InBa2O4 (space group I4/mmm) by ML-r²SCAN -> E_form -2.31 eV atom⁻¹
HfGe on GaN(10-10) by ML-r²SCAN -> interfacial energy per unit area (γ_int) 0.59 J/m^2